Estimated by a model fitted to DFT

| formula | functional | remark | work of separation [J/m^2] |
|---|---|---|---|
| TaSi2(10−11) (C40 structure) with an AgMg(110) overlayer | ML-r²SCAN+rVV10 | this method has passed no lab check, and failed one on pairs that react | 2.21 |